Approximate values from a learned model (not calculations):

When β-Al1.5In0.25Ga0.25O3/β-AlIn0.5Ga0.5O3 on β-AlIn0.25Ga0.75O3(001) is calculated with an ML model of a dielectric-dependent hybrid + spin-orbit coupling (remark: this method failed a lab check), the conduction-band edge of β-AlIn0.5Ga0.5O3 above that of β-Al1.5In0.25Ga0.25O3 is -0.77 eV.

We ran an ML model of a dielectric-dependent hybrid + spin-orbit coupling on a SrxCa1−xHfO3 (x = 0.5)/AgNbO3 heterostructure, strained to SrZrO3 (001) (remark: this method failed a lab check) and found that its conduction-band edge of AgNbO3 above that of Sr0.5Ca0.5HfO3 is -2.97 eV.